Estimates only: a machine-learned model predicted what each named method would give, and no value below is a calculation or measurement. Some random noise has been added.

As for a complex of an Y substitutional and a Mo substitutional in diamond cubic Si (Fd-3m, cubic), the binding energy (positive if they attract) (between neutral defects) with ML-HSE06 comes out at about 2.8 eV.
For reference, the ML-r2SCAN+rVV10 film-substrate work of separation (including relaxation, with the impurity remaining on the surface where it is more stable) for the interface between Cu (111) and WSi2 (001) (molybdenum disilicide type) containing N at a dose of 6.1e14 cm^-2 (remark: this method has passed no lab check, and failed one on pairs that react) is about 2.9 J m-2.
System: the complex formed when the Hf interstitial joins the vacancy-centred Te4V cluster in diamond cubic elemental silicon; functional: ML-HSE06; trap binding energy (last interstitial only, all species neutral, positive if trapped): about 0.18 eV.
System: Bi on S's site next to interstitial Sc in 2H-MoS2 (P63/mmc); functional: ML-HSE06; binding energy (positive if they attract) (between neutral defects): 1.17 eV.
The ML-HSE06 binding energy E_b (neutral pair from neutral constituents, energy released on pairing) for a complex of a vacancy on the Ge sublattice and Sr substituting for Si in zinc-blende Si₀.₅Ge₀.₅ (F4̄3m, no. 216, ordered alloy structure) is about 2.8 eV.
